Machine-learning estimates for possibly hypothetical materials (not simulated directly)

ML-RPBE run on MoCoIr2(001) slab in Cmcm finished: adsorption energy of O by RPBE = -0.39 eV
ML-r²SCAN run on amorphous Al19Co54Ni27 (remark: a learned potential made the glass) finished: formation energy = -0.08 eV/atom
ML-HSE06 with spin–orbit coupling run on ZnTe/Cd0.5625Zn0.4375Te, coherently strained to (110)-oriented Zn0.4375Cd0.5625Te (remark: this method failed a lab check) finished: electron barrier from the first layer into the second = -0.16 eV
ML-r²SCAN run on ZnSiN2(100) slab in Pna21, from the bulk band edges finished: ionization energy = 6.45 eV